{"formula": "cubic W2TiHf", "sg": "Fm-3m, cubic", "xc": "ML-r2SCAN", "imaginary part of the interband dielectric function at 3 eV": 16.8}
{"formula": "ZrN(100)/BaTiF6(11-20) Schottky contact", "xc": "ML-r2SCAN+rVV10 with HSE06 band edges", "remark": "this method failed a lab check", "p-type Schottky barrier [eV]": 5.96}
{"formula": "triclinic C8H18N3OP", "sg": "P-1, triclinic", "xc": "ML-r2SCAN + spin-orbit coupling", "band gap Eg including spin-orbit coupling (r2SCAN) [eV]": 5.17}
{"formula": "trigonal MoScAcO6", "sg": "P312, trigonal", "xc": "ML-r2SCAN", "mh* along c [m_e]": 1.30}